Machine-learning estimates, not calculations

ML-HSE gives the N-Ni pair (N_i–Ni_i) in α-GaN a binding energy ((N_i-Ni_i) (q = +1) from N_i (q = +1) + Ni_i (q = 0), positive if bound) of 0.89 eV.
ML-estimated HSE gives the C-Nb pair (C_O–Nb_Hf) in hafnium oxide HfO2 (space group Pca21, no. 29) a binding energy ((C_O-Nb_Hf) (q = -3) from C_O (q = -2) + Nb_Hf (q = -1), positive if bound) of 0.06 eV.
ML-predicted HSE predicts that the Cu-O pair (Cu_Ca–O_F) in calcium fluoride CaF2 (space group Fm-3m, no. 225) has a binding energy ((Cu_Ca-O_F) (q = -1) from Cu_Ca (q = -1) + O_F (q = 0), positive if bound) of 0.85 eV.
estimated r²SCAN gives interstitial vanadium diffusion in scandium oxide Sc2O3 (space group Ia-3, no. 206) (bixbyite, +2 charge state) a migration barrier of 2.21 eV.